Estimates for ideal, clean interfaces

Task: estimate the ML-predicted r2SCAN+rVV10 result for tetragonal tin(101)/bcc niobium(100).
Answer: ideal work of separation (W$_{sep}$) 3.27 J/m2

Q: What does ML-predicted r2SCAN+rVV10 give for the interface between Al$_3$Sc(111) and zinc fluoride (100) (rutile structure) (remark: this method has passed no lab check, and failed one on pairs that react)?
A: The separation work is 1.17 J/m2.

Q: What does ML-predicted r2SCAN+rVV10 give for tetragonal Rb$_2$HgO$_2$(101)/cubic lithium telluride (111)?
A: The ideal work of separation (W$_{sep}$) is 0.63 J/m2.

Q: What does ML-predicted r2SCAN+rVV10 give for P6/mmm TaB2(0001) on C2/m Pt3Si(10-1)?
A: The ideal work of separation (W$_{sep}$) is 4.91 J/m2.

Q: What does ML-predicted r2SCAN+rVV10 give for rhombohedral KErTe$_2$(10-14)/cubic cadmium telluride (110)?
A: The ideal work of separation (W$_{sep}$) is 0.46 J/m2.

Q: What does ML-predicted r2SCAN+rVV10 give for tetragonal VNi$_3$(101)/C15 ZrW$_2$(110)?
A: The ideal work of separation (W$_{sep}$) is 5.77 J/m2.

Task: estimate the ML-predicted r2SCAN+rVV10 result for Fm-3m YH2(110) on I4/mcm Hf2Ge(112).
Answer: ideal work of separation (W$_{sep}$) 2.34 J/m2

Q: What does ML-predicted r2SCAN+rVV10 give for I41/a CaWO4(001) on Pm-3m TlCl(110)?
A: The ideal work of separation (W$_{sep}$) is 0.34 J/m2.

Task: estimate the ML-predicted r2SCAN+rVV10 result for FeB-type zirconium monogermanide (110)/WC-type molybdenum phosphide (10-11).
Answer: ideal work of separation (W$_{sep}$) 2.86 J/m2

Q: What does ML-predicted r2SCAN+rVV10 give for hexagonal Pd$_2$Ge(11-21)/rhombohedral CuRhO$_2$(10-14) (remark: this method failed a lab check: work of separation)?
A: The ideal work of separation (W$_{sep}$) is 1.86 J/m2.

Q: What does ML-predicted r2SCAN+rVV10 give for Fddd TiSi2(001) on I4/mmm SrGa4(101)?
A: The ideal work of separation (W$_{sep}$) is 2 J/m2.

Q: What does ML-predicted r2SCAN+rVV10 give for orthorhombic yttrium monosilicide (111)/tetragonal NbPd$_3$(001)?
A: The ideal work of separation (W$_{sep}$) is 3.32 J/m2.